Estimated by a model fitted to DFT

According to ML-predicted HSE06, Be on the Ti site paired with substitutional Mg on the Ti sublattice in anatase (TiO2) (remark: shallow levels aren't counted) has a thermodynamic charge transition level (+1/0) from the valence band of 0.8 eV.
At the estimated HSE06 level, a complex of substitutional Zr on the Ge sublattice and a Cu_i interstitial in α-quartz GeO2 (P3121) (remark: shallow levels aren't counted) shows a transition level above valence band (+2/+1) of 1.34 eV.
According to ML-estimated HSE06, an extra, interstitial C atom beside Ge replacing a Ga atom in β-Ga2O3 (remark: shallow levels aren't counted) has a E(+3/+2) − E_VBM of 2.09 eV.
At the ML-predicted HSE06 level, the nearest-neighbour pair of substitutional Mg on the Ga site and the Cu-on-Ga substitution in zinc-blende GaAs (remark: shallow levels aren't counted) shows a thermodynamic charge transition level (0/-1) from the valence band of 0.09 eV.